{"compound": "SrInSiF6", "space_group": "#156", "method": "ML-DFT-HSE06", "electronic permittivity": 2.64}
{"compound": "La4PtO8", "space_group": "#65", "method": "ML-r2SCAN+U and HSE06", "electronic permittivity": 4.46}
{"compound": "ordered BaSe0.25S0.75", "space_group": "#10", "method": "ML-r2SCAN and r2SCAN+rVV10", "electronic permittivity": 4.50}
{"compound": "GeTaWO5N", "space_group": "#9", "method": "ML-r2SCANh", "electronic permittivity": 5.91}
{"compound": "Sr2CuReN4", "space_group": "#11", "method": "ML-DFT-r2SCAN", "electronic permittivity by r2SCAN": 5.99}
{"compound": "KBe2Al4O4F9", "space_group": "Pnnm", "method": "ML-DFT-HSE06", "electronic permittivity": 2.13}
{"compound": "Al2SnO5", "space_group": "#2", "method": "ML-DFT-r2SCAN", "electronic permittivity": 3.41}
{"compound": "GaSIrO6", "space_group": "#102", "method": "ML-r2SCAN+U and HSE06", "electronic permittivity": 4.94}
{"compound": "KInSe2", "space_group": "#140", "method": "ML-DFT-HSE06", "electronic permittivity": 5.21}
{"compound": "Cu3TaSe2S2", "space_group": "#35", "method": "ML-DFT-HSE06", "electronic permittivity": 5.66}
{"compound": "Bi11Y5O24", "space_group": "C2", "method": "ML-DFT-HSE06", "electronic permittivity": 4.89}
{"compound": "CdC2O2N2H6I2", "space_group": "#2", "method": "ML-r2SCAN and r2SCAN+rVV10", "electronic permittivity": 3.17}